Formula, Space group, System, Theory, Result
rhombohedral Mg3Ag3Al, #166, -, ML-r²SCAN, interband ε2 (0.5 eV) 78
RbC4O3N2H4I, P-1, at 300 K, ML-r²SCAN, lattice thermal conductivity in 100 nm grains 0.80 W/(m K)